Estimated by a model fitted to DFT

With estimated HSE, we obtain for a pair made of Cr at an interstitial site and an O substitutional on C in β-carborundum an E_bind for neutral defects (energy released on pairing) of 1.68 eV.

Calculations on a pair made of an Y substitutional on Zn and a Cl substitutional on O in wurtzite zinc monoxide (space group P6_3mc, No. 186) with surrogate HSE yield an E_bind for (Cl(O)–Y(Zn))[+2] from Cl(O)[+1] + Y(Zn)[+1] (energy released on pairing) of -0.66 eV.

With estimated HSE, we obtain for a pair made of Be at an interstitial site and substitutional Sb in germanium-I an E_bind for (Sb(Ge)–Be(i))[+1] from Sb(Ge)[+1] + Be(i)[0] (energy released on pairing) of 0.35 eV.

Calculations on a pair made of a Mg substitutional on Si and a C substitutional on Si in beta-trisilicon tetranitride with ML-predicted HSE yield an E_bind for (C(Si)–Mg(Si))[-1] from C(Si)[0] + Mg(Si)[-1] (energy released on pairing) of 1.2 eV.

Calculations on a pair made of C at an interstitial site and a N substitutional on O in α-quartz germanium(IV) oxide with ML-predicted HSE yield an E_bind for neutral defects (energy released on pairing) of 2.76 eV.

Calculations on a pair made of Li at an interstitial site and a C substitutional on Hf in monoclinic hafnium(IV) oxide (space group P2_1/c, No. 14) with ML-estimated HSE yield an E_bind for neutral defects (energy released on pairing) of 2.8 eV.

With ML-HSE, we obtain for a pair made of an In substitutional on Zr and an Al substitutional on Zr in monoclinic zirconium(IV) oxide (space group P2_1/c, No. 14) an E_bind for (Al(Zr)–In(Zr))[+1] from Al(Zr)[+1] + In(Zr)[0] (energy released on pairing) of 1.46 eV.

Calculations on a pair made of a native N interstitial and Be at an interstitial site in wurtzite aluminium nitride (space group P6_3mc, No. 186) with ML-HSE yield an E_bind for (Be(i)–N(i))[+1] from Be(i)[+2] + N(i)[-1] (energy released on pairing) of 2.85 eV.

With ML-predicted HSE, we obtain for a pair made of H at an interstitial site and a Sb substitutional on Si in zinc blende SiGe (space group F-43m, No. 216) (ordered alloy structure) an E_bind for neutral defects (energy released on pairing) of 1.46 eV.

With surrogate HSE, we obtain for Al on In's site next to a vacancy of O in InGaZnO4 (space group P2/m) (an ordered alloy) an E_bind for (Al(In)–v(O))[+2] from Al(In)[0] + v(O)[+2] (energy released on pairing) of 0.29 eV.

Calculations on Ge on Mo's site next to Ti on Mo's site in 2H-MoS2 (space group P63/mmc) with ML-estimated HSE yield an E_bind for (Ge(Mo)–Ti(Mo))[-1] from Ge(Mo)[0] + Ti(Mo)[-1] (energy released on pairing) of 0.17 eV.

With ML-HSE, we obtain for a pair made of a Mg substitutional on In and a F substitutional on As in CuAu-I ordered InGaAs2 (space group P-4m2, No. 115) (ordered alloy structure) an E_bind for (F(As)–Mg(In))[+1] from F(As)[+2] + Mg(In)[-1] (energy released on pairing) of 1.14 eV.

Calculations on a pair made of N at an interstitial site and an As substitutional on Si in quartz (silicon(IV) oxide) (space group P3_221, No. 154) with ML-estimated HSE yield an E_bind for (As(Si)–N(i))[+3] from As(Si)[+1] + N(i)[+2] (energy released on pairing) of -2.21 eV.

With ML-HSE, we obtain for a pair made of a Ta substitutional on Sc and a Fe substitutional on Sc in cubic scandium sesquioxide (space group Ia-3, No. 206) an E_bind for (Fe(Sc)–Ta(Sc))[-1] from Fe(Sc)[-1] + Ta(Sc)[0] (energy released on pairing) of 0.57 eV.

Calculations on interstitial Ga next to interstitial Na in wurtzite GaN (space group P63mc) with surrogate HSE yield an E_bind for neutral defects (energy released on pairing) of 0.32 eV.

With surrogate HSE, we obtain for a pair made of a Ti substitutional on Zn and a Hf substitutional on Zn in zinc blende ZnS an E_bind for (Hf(Zn)–Ti(Zn))[+3] from Hf(Zn)[+2] + Ti(Zn)[+1] (energy released on pairing) of -0.63 eV.